ML estimates for known or invented materials:

Tl₂BiInS₄ (thallium bismuth indium sulfide) in C2/m, (Tl_In + In_Tl) defect complex, charge: 0
functional: ML-r²SCAN+rVV10
ΔE for site exchange of a nearby atom pair: 0.95 eV

Y₂₅Mo₃O₄₈ (yttrium molybdenum oxide) in R-3
functional: ML-r2SCAN
enthalpy of formation: -3.56 eV per atom

Bi₂Si₂O₇ in C2/m, H interstitial
functional: an ML model of the study of a defect (r²SCAN, against HSE06's band edges)
remark: further charges may be stable
defect formation enthalpy at mid-gap EF under the growth conditions most favourable to the defect: 0.45 eV

Ta (110) on top of MgAl₂O₄ (001)
functional: ML-r²SCAN+rVV10 with HSE06 band edges
φBn: 2.70 eV

CdCa₂O₄ (cadmium calcium oxide) in P4₁2₁2
functional: ML-r2SCAN
enthalpy of formation: -2.16 eV per atom

monolayer MoTe2 on IrO2(110)
functional: ML-r²SCAN+rVV10
unrelaxed work of adhesion: 0.55 J/m²

Rh₁₂Al₃Si (rhodium aluminum silicide) in P4/mmm, (1 1 4) facet
functional: ML-r2SCAN
surface energy per unit area: 2.04 J/m²

MnAlZrO₅ (manganese aluminum zirconium oxide) in P2₁/c
functional: ML-HSE06, on the structure from r²SCAN+U
high-frequency dielectric constant: 4.06

Ag2CuP2O7 in P42/mnm, (100) surface, from the bulk band edges
functional: ML-r2SCAN
ionization energy: 6.81 eV

SnO₂-ZnO-SiO₂-In₂O₃ glass (molar ratio 61.5:18.5:17.4:2.6)
functional: ML-r²SCAN+rVV10
remark: a learned potential made the glass
energy of formation from the elements: -1.92 eV per atom

GaPSb (Sb content 50%)/InAlAs (In content 87.5%) interface, pseudomorphic on GaAs(001)
functional: ML-HSE06 + spin-orbit coupling
remark: this method failed a lab check
band offset CBM(second layer) − CBM(first layer): -0.76 eV

Bi₄GeS₄ in P-3m1
functional: ML-r2SCAN
enthalpy of formation: -0.23 eV per atom

SiGe (Ge content 84.375%)/Si interface, pseudomorphic on Si₀.₅₉Ge₀.₄₁(001)
functional: ML-HSE06 + spin-orbit coupling
remark: this method failed a lab check
band offset VBM(first layer) − VBM(second layer): 0.68 eV

SiO₂-ZrO₂-P₂O₅ glass (molar ratio 76.5:21.4:2)
functional: ML-r²SCAN+rVV10
remark: a learned potential made the glass
energy of formation from the elements: -3.06 eV per atom

La₂O₃-Bi₂O₃ glass (39 mol% Bi₂O₃, balance La₂O₃)
functional: ML-r²SCAN+rVV10
remark: a learned potential made the glass
ρ: 6.98 g/cm3

Li₂Ti₂Tl₃Cl₁₂ (lithium titanium thallium chloride) in I2₁3
functional: ML-r²SCAN+U
hole effective mass: 7.5 m₀